Estimated by a model fitted to DFT

1. InGaZnO4 [P2/m], Ge_Ga-V_Zn complex, an ordered alloy: surrogate HSE06 (remark: shallow levels aren't counted) energy of the +2/-1 transition above the valence band top 0.84 eV
2. o-HfO2 [Pca21], first-neighbour pair formed by the Si-on-Hf substitution and Te occupying one O site: ML-predicted HSE06 (remark: shallow levels aren't counted) +4/+2 ionization level above the VBM 1.5 eV
3. CuAu-type InGaAs2, Cl_As-W_Ga complex, an ordered alloy: surrogate HSE06 (remark: shallow levels aren't counted) +3/+2 charge-state transition energy above the VBM 0.05 eV
4. bixbyite In2O3, Cl atom at an interstitial site beside N at an O site: surrogate HSE06 (remark: shallow levels aren't counted) transition level for +3/+2 relative to the VBM 1.01 eV
5. beta-Si3N4, first-neighbour pair formed by Ti substituting for Si and substitutional Re on the Si site: ML-predicted HSE06 (remark: shallow levels aren't counted) position of the 0/-1 level above the VBM 3.42 eV
6. MgO [Fm-3m], complex of the C-on-O substitution and Sn at a site normally held by Mg at nearest-neighbour separation: estimated HSE06 (remark: shallow levels aren't counted) position of the +1/0 level above the VBM 3.11 eV
7. 3C-GaP, Ca_Ga substitution paired with O in place of one P atom: ML-estimated HSE06 (remark: shallow levels aren't counted) 0/-1 ionization level above the VBM 1.81 eV
8. wurtzite GaN, Cr_i-O_i complex: ML-HSE06 (remark: shallow levels aren't counted) ε(+3/+2) above the valence band maximum 0.44 eV